ML-DFT-r2SCAN gives V12RuOs3 [Cmmm, orthorhombic] an estimated band gap Eg of 0.00 eV.